Properties predicted by machine learning:

When the GaAs/In0.3125Al0.3125Ga0.375P heterojunction, (110) orientation, at the in-plane lattice constant of GaAs is calculated with ML-HSE06 with spin–orbit coupling (remark: this method failed a lab check), the VBM of GaAs relative to In0.3125Al0.3125Ga0.375P is 0.60 eV. When In1 Pd3 Ru2 in P4/mmm is calculated with ML-r2SCAN meta-GGA, the estimated band gap is 0.00 eV. When Nd3 Sb1 Se3 in R3c is calculated with ML-r2SCAN meta-GGA, the enthalpy of formation is -1.99 eV/atom. When the (101) surface of orthorhombic caesium perrhenate (from the bulk band edges) is calculated with ML-HSE06 hybrid DFT, the ionization potential is 8.03 eV. When MgHfPt6 in P4/mmm is calculated with ML-r2SCAN meta-GGA (remark: without LO-TO splitting), the highest phonon wavenumber at q = 0 (without LO–TO splitting) is 231 1/cm. We ran ML-r2SCAN meta-GGA on Al1 Ga1 Nb4 in P4/mcc and found that its intraband plasma frequency is 3.34 eV. When Ba2Ag3P4 in R3m is calculated with ML-r2SCAN meta-GGA, the enthalpy of formation is -0.60 eV/atom. When a fcc Ag(100) contact to tetragonal PrOBr(001) is calculated with ML-r2SCAN+rVV10 with HSE06 band edges (remark: this method failed a lab check; 4f levels left out), the n-type Schottky barrier height is 1.41 eV. We ran ML-r2SCAN meta-GGA on Au3 Co1 P2 in Ibam and found that its intraband plasma frequency is 2.56 eV. We ran ML-r2SCAN meta-GGA on In3 Ni1 Y4 in P4/mmm and found that its intraband plasma frequency is 3.61 eV. When Ga1 Ge2 Hf2 Pd1 in Pmc21 is calculated with ML-r2SCAN meta-GGA, the enthalpy of formation is -0.62 eV/atom. When I1 Mo2 Se3 V1 in P-1 is calculated with ML-r2SCAN+rVV10, the average lattice thermal conductivity κ_L at 300 K without isotope scattering (Boltzmann transport equation, r2SCAN) is 4.1 W m⁻¹ K⁻¹. We ran ML-r2SCAN meta-GGA on Cu1 Hf1 Ru1 in F-43m and found that its shear modulus μ is 41.4 GPa. We ran ML-r2SCAN+rVV10 with HSE06 band edges on rhombohedral CuGaO2(01-12)/tetragonal BaO2(110), lattice match 2 and found that its VBM of CuGaO2 relative to BaO2 is 0.69 eV. When PaSbPb8O13 in Cm is calculated with ML-r2SCAN meta-GGA, the enthalpy of formation is -1.68 eV/atom. When Lu2 O10 Sr3 Ti2 in P21 (absolute temperature 300 K) is calculated with ML-r2SCAN meta-GGA, the isotopically pure lattice thermal conductivity is 2.19 W m⁻¹ K⁻¹. We ran ML-r2SCAN+U on PbSc3(PO4)6 in R3 and found that its K_0 is 48.5 GPa. When (C,Th)O_x-inserted amorphous SiO2/HfO2 (inserted cations: 75% C, 25% Th) is calculated with ML-r2SCAN meta-GGA (remark: a learned potential made the glass; this method failed a lab check; the HfO2 is largely crystalline), the change in threshold voltage is -0.581 V. We ran ML-r2SCAN meta-GGA on the (112) surface of Fe2 Ge1 Pt8 in C2/m and found that its WF is 5.22 eV. When Cu8 O8 Pb3 Zn1 in P2/c is calculated with ML-r2SCAN+U, the shear modulus μ is 17.8 GPa. We ran ML-r2SCAN+rVV10 on OsB2(110) with a Rh(111) overlayer (remark: this method failed a lab check) and found that its interfacial work of separation is 4.60 J m-2. We ran ML-r2SCAN+U on TiCr6Ni2P12O49 in P31m (at 300 K) and found that its isotopically pure lattice thermal conductivity is 2.80 W m⁻¹ K⁻¹. When Rb and B on each other's sites in RbNbB2O6 in Pna21 (charge: 0) is calculated with ML-r2SCAN+U, the close anti-site pair energy is 4.43 eV. When Bi1 Fr3 K1 Pt2 Sb3 in P-1 is calculated with ML-r2SCAN+rVV10, the ε_s is 13.8.